Estimated by a model fitted to DFT

- Pnma NiGe(101) on P4/nmm LaOF(101): ML-predicted r2SCAN+rVV10 (remark: this method failed a lab check: work of separation) work of separation 1 J/m²
- F-43m GaSb(110) on P63/mmc Na3As(0001): ML-predicted r2SCAN+rVV10 work of separation 0.4 J/m²
- I4/mcm Hf2Ge(101) on P6222 CrSi2(10-10): ML-predicted r2SCAN+rVV10 (remark: this method failed a lab check: work of separation) work of separation 4.3 J/m²
- Imm2 Cu2GeTe3(101) on I4/mmm NbGa3(101): ML-predicted r2SCAN+rVV10 work of separation 1.6 J/m²
- film of cubic Mg2Ge(110) on cubic ZrO2(110): ML-predicted r2SCAN+rVV10 work of separation 1.7 J/m²
- Fm-3m TbAs(100) on I-42m Ag2ZnSnS4(001): ML-predicted r2SCAN+rVV10 (remark: this method failed a lab check: work of separation) work of separation 0.8 J/m²
- Ta(110) on TaSi2(10−11) (C40 structure): ML-predicted r2SCAN+rVV10 (remark: this method has passed no lab check, and failed one on pairs that react) work of separation 4.3 J/m²
- film of tetragonal Hf5Te4(100) on cubic ZrB12(110): ML-predicted r2SCAN+rVV10 work of separation 2 J/m²
- Cmcm LaRh(001) on Im-3m Ta(110): ML-predicted r2SCAN+rVV10 work of separation 3.1 J/m²
- film of tetragonal W2B(211) on hexagonal Cr2AlC(10-10): ML-predicted r2SCAN+rVV10 work of separation 3.2 J/m²
- film of cubic RhSi(100) on cubic KH(100): ML-predicted r2SCAN+rVV10 (remark: this method failed a lab check: work of separation) work of separation 1.1 J/m²
- film of hexagonal Hf3Al3C5(0001) on cubic InAs(110): ML-predicted r2SCAN+rVV10 (remark: this method failed a lab check: work of separation) work of separation 1.8 J/m²
- film of cubic CuAu3(110) on monoclinic Sb2AsS2(20-1): ML-predicted r2SCAN+rVV10 (remark: this method failed a lab check: work of separation) work of separation 1.1 J/m²
- film of orthorhombic Mo2C(010) on cubic HfMo2(111): ML-predicted r2SCAN+rVV10 work of separation 5.3 J/m²
- film of orthorhombic ZrO2(100) on tetragonal Sr4As2O(001): ML-predicted r2SCAN+rVV10 work of separation 1.3 J/m²
- Fm-3m ScSb(100) on Fm-3m ErSb(100): ML-predicted r2SCAN+rVV10 work of separation 1.5 J/m²
- Pd(001) on Pt-ended PtCoO2(0001) (delafossite structure): ML-predicted r2SCAN+rVV10 (remark: this method has passed no lab check, and failed one on pairs that react) work of separation 4.8 J/m²
- film of monoclinic Pt3Si(11-1) on cubic KMgF3(100): ML-predicted r2SCAN+rVV10 (remark: this method failed a lab check: work of separation) work of separation 0.6 J/m²
- film of cubic LiI(111) on hexagonal BN(0001): ML-predicted r2SCAN+rVV10 work of separation 0.2 J/m²
- film of monoclinic TaSe3(001) on rhombohedral RbHoS2(0001): ML-predicted r2SCAN+rVV10 (remark: this method failed a lab check: work of separation) work of separation 0.3 J/m²
- film of tetragonal CoGa3(001) on cubic Pd(100): ML-predicted r2SCAN+rVV10 work of separation 4.5 J/m²
- film of cubic Ti3InN(110) on cubic SrF2(110): ML-predicted r2SCAN+rVV10 (remark: this method failed a lab check: work of separation) work of separation 1.7 J/m²
- film of cubic NdPt2(110) on cubic PbTe(110): ML-predicted r2SCAN+rVV10 (remark: this method failed a lab check: work of separation) work of separation 1.5 J/m²
- Sb(0001) on Sr-ended SrVO3(001) (cubic perovskite structure): ML-predicted r2SCAN+rVV10 (remark: this method has passed no lab check, and failed one on pairs that react) work of separation 0.6 J/m²